We used a machine-learned model to estimate what the named method would give for every value below; these are not calculations or measurements. Some random noise has been added.

Going by surrogate HSE06, the cumulative binding energy for a dopant-vacancy complex of composition Mg4V in Ge (Fd-3m) (remark: all defects neutral) should be 4.1 eV.
The surrogate HSE06 functional places the neutral-state binding energy for substitutional Co on the Si site and Sn substituting for Si side by side in Si at 0.20 eV.
At the surrogate HSE06 level, the pair binding energy (neutral charge states, negative if unbound) for Al on the Si sublattice and F occupying one Si site on neighbouring sites in silicon is 1.92 eV.
In this work, the binding energy (neutral pair relative to its separate neutral parts, positive if bound) for the nearest-neighbour pair of one Cr atom in an interstitial position and substitutional Bi in germanium at the surrogate HSE06 level is 0.1 eV.
For the defect-defect binding energy of a defect pair in SiGe, ordered as zinc blende (the real alloy is random) with one Mn atom in an interstitial position next to a single Ga atom replacing Si (remark: all defects neutral), surrogate HSE06 yields about 1.4 eV.
The surrogate HSE06 result for the binding energy of the added interstitial of one Co atom in an interstitial position bound to a single N3V defect in Ge (remark: all defects neutral) is about 1.5 eV.
Turning to the defect in Si made by adding interstitial Cr to the vacancy-dopant cluster SbV (remark: all defects neutral), the surrogate HSE06 interstitial-to-cluster binding energy amounts to 2.84 eV.
Result for SiGe, ordered as zinc blende (the real alloy is random) containing vanadium at an interstitial site and Ru at a site normally held by Si as nearest neighbours, surrogate HSE06 level, neutral complex binding energy: 1.6 eV.
For a cluster of three Bi substituted next to a vacancy in Si after capturing interstitial Ti, the attachment energy (one extra neutral interstitial joining a neutral cluster, positive if bound) expected from surrogate HSE06 is 1.38 eV.
Note that the surrogate HSE06 total binding energy (energy released on assembling the neutral cluster from isolated neutral defects) for a monovacancy with one P and three As substituted in its first shell in silicon is 6.9 eV.
Applied to Ge (Fd-3m) with one Mn atom in an interstitial position sitting right next to a vacant lattice site (remark: all defects neutral), surrogate HSE06 gives the defect-defect binding energy as 3.3 eV.
For the vacancy-centred As3V cluster in germanium with one Zn atom in an interstitial position attached (remark: all defects neutral), the stepwise interstitial binding energy expected from surrogate HSE06 is about 3.5 eV.
